Sc3ZnTl2 intermetallic (space group P4/mmm)
functional: ML-r²SCAN
room-temperature resistivity: 33 μΩ cm

a-Si–Se–S (50 at.% Si, 25 at.% Se and 25 at.% S)
functional: ML-r2SCAN+rVV10
remark: a learned potential made the glass
tensile modulus: 33 GPa

cobalt cadmium sulfide CoCd3S4 (space group P-43m), native S interstitial (S_i)
functional: ML-HSE06
remark: further charges may be stable
(+/0) thermodynamic transition level above the valence band edge: 0.5 eV

In0.5625Ga0.4375As/Al0.625Ga0.375As on InP(110)
functional: ML-HSE06 with spin–orbit coupling
remark: this method failed a lab check
conduction band discontinuity ΔEc (positive if higher in Al0.625Ga0.375As): 0.7 eV

gallium yttrium oxide GaY7O12 (space group C2/c), (011) surface, from the bulk band edges
functional: ML-r²SCAN
ionization potential (IP): 6.2 eV

rubidium palladium sulfide Rb2Pd2S3 (space group Fmmm), F on the S site (F_S)
functional: ML-HSE06
remark: further charges may be stable
(+/0) thermodynamic transition level above the valence band edge: 1.0 eV

La6CuPd intermetallic (space group I4/mmm)
functional: ML-r²SCAN
intraband plasma frequency: 2.9 eV

Er3Si5 on ZnSe(001)
functional: ML-r²SCAN
specific interfacial energy: -0.6 J/m^2

Sr2ScNb4Bi3O18 (space group Cmc2_1)
functional: ML-HSEsol
remark: without LO-TO splitting
maximum zone-center phonon frequency (no LO-TO splitting): 930 cm-1

Ti2CBi2 (space group P-3m1), (0001) surface
functional: ML-RPBE
E_ads(H) from RPBE: 0.8 eV

K2Ca3Ta2O9 (space group R32)
functional: ML-r²SCAN
high-frequency dielectric constant ε∞: 3.2

Na6Co7Cu3O17 (space group Cmce)
functional: ML-HSE06
predicted electronic band gap: 2.7 eV